Compound & Symmetry & Functional & Total (electronic + ionic) dielectric constant \\
\hline
CsVWO$_{6}$ & No. 9 & ML-r²SCAN & 31.1 \\
MnO(OH)$_{2}$ & No. 10 & ML-r²SCAN+U+rVV10 and HSE06 & 10.4 \\
BiSnO$_{2}$Br & No. 107 & ML-r²SCAN & 55.6 \\
Sc$_{3}$In$_{5}$O$_{12}$ & No. 230 & ML-HSE06+D3 & 27.8 \\
Rb$_{2}$ZnGe$_{2}$O$_{6}$ & No. 20 & ML-r²SCAN & 8.0 \\
Rb$_{3}$Cu$_{6}$Se$_{2}$O$_{4}$ & No. 141 & ML-r²SCAN & 9.3 \\
La$_{4}$Y$_{2}$Hf$_{2}$TiO$_{15}$ & No. 62 & ML-r²SCAN & 25.8 \\
GdHf6TaO16 & P1 & ML-r²SCAN & 21.8 \\
Ca$_{2}$Hf$_{7}$O$_{16}$ & No. 163 & ML-PBE0 & 18.9 \\
Na$_{4}$Ti$_{2}$Zn$_{2}$SeO$_{7}$ & No. 7 & ML-r²SCAN and HSE06 & 7.4 \\
Rb$_{4}$O$_{4}$(O$_{2}$)$_{3}$ & No. 12 & ML-r²SCAN+rVV10, with HSE06's ε∞ & 5.71 \\
GeMoO$_{5}$ & No. 46 & ML-r²SCAN & 13.6 \\